Within ML-r2SCAN, Ba2PtHfO6 [C2/m] is found to have a static dielectric constant of 20.0.

Within ML-r2SCANh, copper cadmium germanium sulfide [Pmn21, #31] is found to have a static dielectric constant of 9.4.

Within ML-r2SCAN, SrCa2O3 [I4/mmm] is found to have a static dielectric constant of 17.9.

Sr3Al2O6 [I4/mmm] was studied in ML-r2SCAN, where its static dielectric constant equals 12.4.

Within ML-HSEsol, Ca3Ga3N5 [P-1] is found to have a static dielectric constant of 16.7.

Within ML-r2SCAN, V6Sr3Si2GeO24 [P-3, #147] is found to have a static dielectric constant of 13.5.

Within ML-r2SCAN, C2H7N3O3 [Pna21, #33] is found to have a static dielectric constant of 4.37.

Ti3Ac4Si2S3O22 [C2/c, #15] was studied in ML-r2SCAN, where its static dielectric constant equals 16.4.

Ta2PSe10 [P21212, #18] was studied in ML-r2SCAN and r2SCAN+rVV10, where its static dielectric constant equals 8.0.

Sn2BaS4 [R-3, #148] was studied in ML-r2SCAN+U, with HSE06's ε∞, where its static dielectric constant equals 12.3.

Within ML-r2SCANh, AgYO2 [R-3m, #166] is found to have a static dielectric constant of 9.8.

Within ML-r2SCAN, In5As2PS3 [Pmm2, #25] is found to have a static dielectric constant of 12.2.